Pb2BiSb [R-3m, #166] by ML-r²SCAN+rVV10 → shear modulus 22.0 GPa
V3N2 [R-3c, #167] by ML-r²SCAN+rVV10 → shear modulus 141 GPa
BaTaTe7Mo [P3c1, #158] by ML-DFT-r2SCAN → shear modulus 14.0 GPa
SrAu12 [C2, #5] by ML-DFT-r2SCAN → shear modulus 20.9 GPa
Bi2PS2 [Cm, #8] by ML-r²SCAN+D4 → shear modulus 19.8 GPa
Zn7Co20Ni [C2/c] by ML-DFT-PBEsol → shear modulus 72 GPa
MnNb4Te8 [P63/mmc, #194] by ML-r²SCAN+rVV10 → shear modulus 34.7 GPa
PdSnSb [F-43m, #216] by ML-DFT-r2SCAN → shear modulus 12.6 GPa
EuAg2Ga2 [I4/mmm] by ML-DFT-r2SCAN → shear modulus 24.2 GPa
Sc3Hf6Ir6PdZn2Bi3Sb6 [P3m1, #156] by ML-DFT-r2SCAN → shear modulus 62 GPa
VReCoLa [Pmmm, #47] by ML-DFT-r2SCAN → shear modulus 42.3 GPa
Tl2OsF6 [P-3m1, #164] by ML-r²SCAN+rVV10 → shear modulus 12.2 GPa
SrMgAu2Ga [I-4m2, #119] by ML-DFT-PBEsol → shear modulus 18.9 GPa
Pd3Se8 [R-3m, #166] by ML-DFT-r2SCAN → shear modulus 20.5 GPa
Y7Mn6Al14NiRh12 [P4/mmm, #123] by ML-DFT-r2SCAN → shear modulus 63 GPa
Zr3RuCo4 [P4/mmm, #123] by ML-DFT-r2SCAN → shear modulus 74 GPa
Bi2Te3Pd3Pt9 [Cmcm, #63] by ML-DFT-r2SCAN → shear modulus 29.9 GPa
Cd2Tl5 [I4/mmm, #139] by ML-r²SCAN+rVV10 → shear modulus 7.2 GPa
Sc3HgO6 [R-3, #148] by ML-r²SCAN+U+rVV10 → shear modulus 46.5 GPa
Ca2FeNi16 [R3m] by ML-DFT-r2SCAN → shear modulus 76 GPa
Ni7VTe16 [P-3m1, #164] by ML-r²SCAN+U+rVV10 → shear modulus 25.4 GPa
Mg2Rh2Zn [P4/mbm, #127] by ML-DFT-r2SCAN → shear modulus 46.6 GPa
CeSbN3 [R3c, #161] by ML-DFT-r2SCAN → shear modulus 70 GPa
Ti2Si3S [Cmcm, #63] by ML-DFT-r2SCAN → shear modulus 104 GPa
Mg8HfSc7F48 [R-3, #148] by ML-r²SCAN+U → shear modulus 27.5 GPa
Ta10Nb5Al3Ga2 [Ama2, #40] by ML-DFT-r2SCAN → shear modulus 66 GPa
TiVB2 [Cmcm, #63] by ML-DFT-PBEsol → shear modulus 211 GPa
Al5VCo4 [P4/mmm] by ML-DFT-r2SCAN → shear modulus 111 GPa
Na2Pb2TeO2 [R-3m, #166] by ML-DFT-r2SCAN → shear modulus 16.9 GPa
CuGa4SnS8 [R3m, #160] by ML-DFT-r2SCAN → shear modulus 31.0 GPa
Mn4FeCoNi4Pt6 [P4/nmm, #129] by ML-DFT-r2SCAN → shear modulus 94 GPa
Ca2Rh4Ga3Al [P-4m2] by ML-DFT-r2SCAN → shear modulus 32.7 GPa